# Machine-learning estimates for possibly hypothetical materials (not calculations)

BeMoTeO6 (space group P-42_1m), native oxygen interstitial, at the allowed chemical potentials that minimize its formation energy
functional: ML-r2SCAN+rVV10 with HSE06 band edges
remark: further charges may be stable
formation energy with Fermi level in mid gap: 2.44 eV

TeO2 (space group Fdd2), N on O's site, in the growth that favours it most
functional: ML-r2SCAN with HSE06 band edges
remark: further charges may be stable
formation energy with Fermi level in mid gap: 2.97 eV

CaMgMn3O8 (space group R-3), bromine in an interstitial position
functional: an ML model of the study of a defect (r2SCAN, against HSE06's band edges, with one trapped carrier's self-interaction removed)
remark: further charges may be stable
defect's formation energy in mid-gap, under the growth that favours it: 4.21 eV

Sr2(SeS3)2(SeS4) (space group Cmc2_1), selenium-site nitrogen
functional: an ML model of the study of a defect (r2SCAN+rVV10, against HSE06's band edges, with one trapped carrier's self-interaction removed)
remark: further charges may be stable
defect's formation energy in mid-gap, under the growth that favours it: 2.42 eV

LaMg3Bi3 (space group R-3), bismuth-site tin, at the allowed chemical potentials that minimize its formation energy
functional: ML-r2SCAN+rVV10 with HSE06 band edges
remark: further charges may be stable
formation energy with Fermi level in mid gap: 0.44 eV

LiTaO3 (space group R3c), native oxygen interstitial, at the allowed chemical potentials that minimize its formation energy
functional: ML-r2SCAN with HSE06 band edges
remark: further charges may be stable
formation energy with Fermi level in mid gap: 2.95 eV

Pa3Rh3Sb4 (space group I-43d), Mg on Sb's site, in the growth that favours it most
functional: ML-r2SCAN with HSE06 band edges
remark: further charges may be stable
formation energy with Fermi level in mid gap: 1.29 eV

CuAl2Sn2P5 (space group C2), copper-site vacancy, at the allowed chemical potentials that minimize its formation energy
functional: ML-r2SCAN with HSE06 band edges
remark: further charges may be stable
formation energy with Fermi level in mid gap: 0.76 eV

baghdadite (Ca3ZrSi2O9), zirconium-site niobium, at the allowed chemical potentials that minimize its formation energy
functional: ML-r2SCAN with HSE06 band edges
remark: further charges may be stable
formation energy with Fermi level in mid gap: 0.15 eV

RaTa2O6 (space group Pbam), K on Ra's site, in the growth that favours it most
functional: ML-r2SCAN with HSE06 band edges
remark: further charges may be stable
formation energy with Fermi level in mid gap: -0.06 eV

Cd2ZnTe3 (space group Cc), N on Te's site, in the growth that favours it most
functional: ML-r2SCAN+rVV10 with HSE06 band edges
remark: further charges may be stable
formation energy with Fermi level in mid gap: 2.33 eV

BaCuScS3 (space group Cmcm), barium-site potassium, at the allowed chemical potentials that minimize its formation energy
functional: ML-r2SCAN with HSE06 band edges
remark: further charges may be stable
formation energy with Fermi level in mid gap: -0.52 eV